Machine-learning estimates, not calculations

| Formula | Space group | Case | Functional | Result |
|---|---|---|---|---|
| tungstenite (WS2) | P63/mmc | Ag at a W site paired with a La atom occupying a W site | ML-predicted HSE06 | binding energy (positive if they attract) (Fermi level at mid-gap) 0.6 eV |
| 4H-SiC | P63mc | nearest-neighbour configuration of N at an interstitial site and B on the C sublattice | ML-HSE06 | charge-neutral pair binding energy 2.21 eV |